ML estimates for materials that may not exist:

According to ML-r2SCAN, silicon tantalum oxide glass (Ta/(Si+Ta) = 0.42) (remark: a learned potential made the glass) has a formation energy of -2.9 eV/atom.

At the ML-r²SCAN+D3 level, Se-Ga glass (21 at.% Ga, balance Se) (remark: a learned potential made the glass) shows a formation energy of -0.2 eV/atom.

According to ML-r2SCAN, amorphous Al65Ta32Ti3 oxide (remark: a learned potential made the glass) has a formation energy of -3.1 eV/atom.

At the ML-r²SCAN+D3 level, Si-Te-S glass (46 at.% Te and 4 at.% S, balance Si) (remark: a learned potential made the glass) shows a formation energy of 0.0 eV/atom.

According to ML-r2SCAN, SiLaScON glass (31.9 at.% Si, 4.5 at.% La, 1.1 at.% Sc, 43.1 at.% O and 19.4 at.% N) (remark: a learned potential made the glass) has a formation energy of -2.4 eV/atom.

At the ML-r2SCAN level, SiAlON glass (27.5 at.% Si, 11.8 at.% Al, 36.4 at.% O and 24.3 at.% N) (remark: a learned potential made the glass) shows a formation energy of -2.1 eV/atom.

According to ML-r2SCAN, amorphous La49Sb27Al24 oxide (remark: a learned potential made the glass) has a formation energy of -3.0 eV/atom.

According to ML-r2SCAN, amorphous Al55Sb45 oxynitride with 20% N (remark: a learned potential made the glass) has a formation energy of -2.1 eV/atom.

At the ML-r²SCAN+D3 level, Te-Se-As-Ga glass (10 at.% Se, 7 at.% As and 5 at.% Ga, balance Te) (remark: a learned potential made the glass) shows a formation energy of 0.1 eV/atom.

At the ML-r2SCAN level, aluminum magnesium silicon scandium oxide glass (Mg/(Al+Mg+Si+Sc) = 0.29, Si/(Al+Mg+Si+Sc) = 0.2, Sc/(Al+Mg+Si+Sc) = 0.18) (remark: a learned potential made the glass) shows a formation energy of -3.1 eV/atom.

According to ML-r2SCAN, silicon magnesium oxide glass (Si0.87Mg0.13O1.87) (remark: a learned potential made the glass) has a formation energy of -2.9 eV/atom.

According to ML-r2SCAN, amorphous Si62Ti38 oxide (remark: a learned potential made the glass) has a formation energy of -2.9 eV/atom.

According to ML-r2SCAN, SiAlON glass (29 at.% Si, 9.7 at.% Al, 38.6 at.% O and 22.7 at.% N) (remark: a learned potential made the glass) has a formation energy of -2.2 eV/atom.

According to ML-r2SCAN, silicon yttrium scandium lanthanum oxide glass (Y/(Si+Y+Sc+La) = 0.28, Sc/(Si+Y+Sc+La) = 0.09, La/(Si+Y+Sc+La) = 0.05) (remark: a learned potential made the glass) has a formation energy of -3.3 eV/atom.

According to ML-r²SCAN+D3, Se-Si-S glass (25 at.% Si and 18 at.% S, balance Se) (remark: a learned potential made the glass) has a formation energy of -0.3 eV/atom.

According to ML-r2SCAN, silicon calcium oxide glass (Si0.9Ca0.1O1.9) (remark: a learned potential made the glass) has a formation energy of -3.0 eV/atom.

At the ML-r²SCAN+D3 level, amorphous Ge43As8Sb22Te27 (remark: a learned potential made the glass) shows a formation energy of 0.1 eV/atom.

According to ML-r²SCAN+D3, Se-Ge-Sb glass (30 at.% Ge and 11 at.% Sb, balance Se) (remark: a learned potential made the glass) has a formation energy of -0.2 eV/atom.

According to ML-r2SCAN, amorphous Si49Mg37La14 oxynitride with 23% N (remark: a learned potential made the glass) has a formation energy of -2.6 eV/atom.

According to ML-r2SCAN, SiYSrON glass (18.7 at.% Si, 14.7 at.% Y, 6.4 at.% Sr, 49.4 at.% O and 10.9 at.% N) (remark: a learned potential made the glass) has a formation energy of -3.0 eV/atom.

At the ML-r²SCAN+D3 level, Te-Ge glass (46 at.% Ge, balance Te) (remark: a learned potential made the glass) shows a formation energy of 0.0 eV/atom.

At the ML-r2SCAN level, silicon yttrium aluminum oxide glass (Si0.83Y0.12Al0.05O1.915) (remark: a learned potential made the glass) shows a formation energy of -3.0 eV/atom.

At the ML-r2SCAN level, amorphous Al57Si37Sc6 oxide (remark: a learned potential made the glass) shows a formation energy of -3.1 eV/atom.

According to ML-r²SCAN+D3, Te-Sb-Si glass (29 at.% Sb and 13 at.% Si, balance Te) (remark: a learned potential made the glass) has a formation energy of 0.0 eV/atom.

According to ML-r2SCAN, amorphous Y71Si29 oxynitride with 36% N (remark: a learned potential made the glass) has a formation energy of -2.8 eV/atom.

At the ML-r2SCAN level, amorphous Te67Th33 oxide (remark: a learned potential made the glass) shows a formation energy of -2.0 eV/atom.

According to ML-r2SCAN, amorphous Ta55Sb24Ti21 oxide (remark: a learned potential made the glass) has a formation energy of -2.6 eV/atom.

According to ML-r2SCAN, amorphous Si68Sc15Mg10Al7 oxynitride with 23% N (remark: a learned potential made the glass) has a formation energy of -2.6 eV/atom.

At the ML-r²SCAN+D3 level, S-Sb-Ge glass (34 at.% Sb and 22 at.% Ge, balance S) (remark: a learned potential made the glass) shows a formation energy of -0.1 eV/atom.

At the ML-r²SCAN+D3 level, S-Sb-Si glass (26 at.% Sb and 16 at.% Si, balance S) (remark: a learned potential made the glass) shows a formation energy of -0.4 eV/atom.

At the ML-r²SCAN+D3 level, amorphous Te30Si15Se55 (remark: a learned potential made the glass) shows a formation energy of -0.1 eV/atom.

According to ML-r²SCAN+D3, amorphous Ge18Ga13Si7Te55Se7 (remark: a learned potential made the glass) has a formation energy of -0.1 eV/atom.